Formula  Space group  Functional  E_coh (SOC) [eV/atom]
CoHfNiSc  P6₃/mmc, #194  ML-DFT (r2SCAN)  5.13